Neural-network predictions (not simulated directly)

At the ML-DFT-r2SCAN level, a (0 1 0)-oriented Cl6CuRu surface (space group P-1) (from the bulk band edges) shows an ionization potential (IP) of 6.86 eV.
According to ML-DFT-HSE06, the (101) surface of CsNaCa3SiTe2S4 (space group P-1) (from the bulk band edges) has an ionization potential (IP) of 4.73 eV.